Surrogate-model predictions

Ru hopping between interstitial positions in ordered zinc-blende Si₀.₅Ge₀.₅ (space group F4̄3m) (+1 charge state) was studied in ML-estimated hybrid DFT (HSE06), where its migration barrier equals 0.97 eV.
Within ML-hybrid DFT (HSE06), the complex formed by Ti at the Mg position and interstitial O in rock-salt magnesium oxide (remark: shallow levels aren't counted) is found to have a (2+/1+) thermodynamic transition level above the valence band edge of 2.82 eV.